# A fitted model's guesses

ML-DFT-r2SCAN run on Sr₃MgPt₂O₉ in P6₃/mmc (remark: without LO-TO splitting) finished: highest Γ-point phonon frequency = 745 cm^-1
ML-DFT-r2SCAN run on SrBeO2 in R-3m (remark: without LO-TO splitting) finished: highest Γ-point phonon frequency = 1096 cm^-1
ML-DFT-r2SCAN run on Bi₁₆Te₁₅Se₄O₅ in P2/m (remark: without LO-TO splitting) finished: highest Γ-point phonon frequency = 469 cm^-1
ML-DFT-r2SCAN run on Sr2Ca4Ti9O24 in P-3m1 (remark: without LO-TO splitting) finished: highest Γ-point phonon frequency = 846 cm^-1
ML-DFT-r2SCAN run on K2Li(NH2)3 in P42/m (remark: without LO-TO splitting) finished: highest Γ-point phonon frequency = 3490 cm^-1
ML-r²SCAN+U run on Zn₄NiO₅ in P1 (remark: without LO-TO splitting) finished: highest Γ-point phonon frequency = 573 cm^-1
ML-DFT-HSE06 run on SrLa₂ZrO₆ in P2₁/c (remark: without LO-TO splitting) finished: highest Γ-point phonon frequency = 655 cm^-1
ML-r²SCANh run on Ca3Ga3TaGe2O14 in P321 (remark: without LO-TO splitting) finished: highest Γ-point phonon frequency = 867 cm^-1
ML-r²SCAN+rVV10 run on ZnBe₂Se₃ in P6₁ (remark: without LO-TO splitting) finished: highest Γ-point phonon frequency = 559 cm^-1
ML-DFT-r2SCAN run on LiCuH₆N₂ClF in C2 (remark: without LO-TO splitting) finished: highest Γ-point phonon frequency = 3606 cm^-1
ML-r²SCAN+rVV10 run on Cs₂HgZrSe₄ in P31m (remark: without LO-TO splitting) finished: highest Γ-point phonon frequency = 245 cm^-1
ML-r²SCAN+rVV10 run on K₂NbMo₇S₁₆ in P1 (remark: without LO-TO splitting) finished: highest Γ-point phonon frequency = 439 cm^-1